Estimates for ideal, clean interfaces

Compound & Functional & Remark & Result \\
\hline
Pm-3m TmAu(110) on Imm2 Cu2GeTe3(121) & surrogate r2SCAN+rVV10 & - & work of interfacial separation 1.82 J m⁻² \\
C2/c strontium dialuminate (110)/I41/amd zirconium silicate (110) & surrogate r2SCAN+rVV10 & - & work of interfacial separation 1.83 J m⁻² \\
C2/m barium bismuthate (001)/P63mc aluminum nitride (0001)A & surrogate r2SCAN+rVV10 & - & work of interfacial separation 2.45 J m⁻² \\
P6/mmm yttrium diboride (10-10)/Fm-3m calcium fluoride (110) & surrogate r2SCAN+rVV10 & this method failed a lab check: work of separation & work of interfacial separation 1.3 J m⁻² \\
R-3c nickel carbide (01-12)/Im-3m sodium(110) & surrogate r2SCAN+rVV10 & - & work of interfacial separation 1.71 J m⁻² \\
I4/mmm diplatinum silicide (100)/Fd-3m LaRh2(100) & surrogate r2SCAN+rVV10 & - & work of interfacial separation 3.17 J m⁻² \\
Fm-3m aluminum(110)/R-3 calcium stannate (01-12) & surrogate r2SCAN+rVV10 & this method failed a lab check: work of separation & work of interfacial separation 1.63 J m⁻² \\
P21/m Nb2Se3(10-1) on Fd-3m Lu2Sn2O7(110) & surrogate r2SCAN+rVV10 & this method failed a lab check: work of separation & work of interfacial separation 1.04 J m⁻² \\
P3121 IrGe4(10-10) on Pna21 ZnSiN2(100) & surrogate r2SCAN+rVV10 & this method failed a lab check: work of separation & work of interfacial separation 1.76 J m⁻² \\
Fm-3m platinum(110)/Fd-3m silver molybdate (110) & surrogate r2SCAN+rVV10 & this method failed a lab check: work of separation & work of interfacial separation 1.86 J m⁻² \\
Pbcn BiVO4(010) on P42/nmc HfO2(100) & surrogate r2SCAN+rVV10 & - & work of interfacial separation 1.29 J m⁻² \\
Pnnm nickel diantimonide (110)/Pm-3m strontium titanate (100) & surrogate r2SCAN+rVV10 & this method failed a lab check: work of separation & work of interfacial separation 1.02 J m⁻² \\
Fm-3m iridium(111)/R-3m barium hexafluorogermanate (11-20) & surrogate r2SCAN+rVV10 & this method failed a lab check: work of separation & work of interfacial separation 0.46 J m⁻² \\
Im-3m molybdenum(111)/Pm-3m thallium chloride (100) & surrogate r2SCAN+rVV10 & this method failed a lab check: work of separation & work of interfacial separation 1.17 J m⁻² \\
Fm-3m iridium(110)/Pm-3m barium stannate (110) & surrogate r2SCAN+rVV10 & this method failed a lab check: work of separation & work of interfacial separation 2.28 J m⁻² \\
P21/c molybdenum dioxide (10-1)/P4/mmm CoPt(100) & surrogate r2SCAN+rVV10 & - & work of interfacial separation 2.1 J m⁻² \\
Pca21 cobalt sulfarsenide (010)/Amm2 barium titanate (100) & surrogate r2SCAN+rVV10 & - & work of interfacial separation 0.71 J m⁻² \\
P-3m1 nickel ditelluride (0001)/C2/m Nb2Se(100) & surrogate r2SCAN+rVV10 & - & work of interfacial separation 1.29 J m⁻² \\
Fm-3m niobium nitride (100)/R-3 In6WO12(12-3-1) & surrogate r2SCAN+rVV10 & this method failed a lab check: work of separation & work of interfacial separation 2.16 J m⁻² \\
Fd-3m Fe3O4(100) on F-43m BN(100) & surrogate r2SCAN+rVV10 & this method failed a lab check: work of separation & work of interfacial separation 2.01 J m⁻² \\
C2/m Ga2O3(100) on I4/mmm Na4OI2(001) & surrogate r2SCAN+rVV10 & - & work of interfacial separation 0.3 J m⁻² \\
P63/mmc Hf3Al3C5(0001)/P42/mnm tin dioxide (101) & surrogate r2SCAN+rVV10 & this method failed a lab check: work of separation & work of interfacial separation 4.39 J m⁻² \\
Pm-3m FeCo(110)/Immm V3B4(110) & surrogate r2SCAN+rVV10 & - & work of interfacial separation 4.52 J m⁻² \\
Pm-3m NbIr3(110)/Fm-3m Co2MnSi(110) & surrogate r2SCAN+rVV10 & - & work of interfacial separation 5.17 J m⁻² \\
Fm-3m NaBr(110) on Pna21 BiInO3(100) & surrogate r2SCAN+rVV10 & - & work of interfacial separation 0.81 J m⁻² \\
P63/mmc Ru(10-10) on P4/mmm Ba2Nb5O9(001) & surrogate r2SCAN+rVV10 & - & work of interfacial separation 2.65 J m⁻² \\
Pt3Sn(111)/polar orthorhombic hafnia-type hafnium oxide (210) stack & surrogate r2SCAN+rVV10 & this method failed a lab check: a work of adhesion's change between two substrates & work of separation (WoS) 1.25 J m⁻² \\
Cmcm niobium monoboride (010)/Pmmn Cu3Al(001) & surrogate r2SCAN+rVV10 & - & work of interfacial separation 3.79 J m⁻² \\
Fd-3m HfW2(111)/P-6m2 zirconium monotelluride (10-10) & surrogate r2SCAN+rVV10 & - & work of interfacial separation 2.39 J m⁻² \\
P63/mmc titanium(10-10)/C2/m Pt3Si(110) & surrogate r2SCAN+rVV10 & - & work of interfacial separation 5.22 J m⁻² \\
Fm-3m platinum(111)/Pm-3m cesium lead fluoride (100) & surrogate r2SCAN+rVV10 & this method failed a lab check: work of separation & work of interfacial separation 0.74 J m⁻² \\
Fm-3m aluminum(111)/I41md tantalum arsenide (103) & surrogate r2SCAN+rVV10 & - & work of interfacial separation 1.57 J m⁻² \\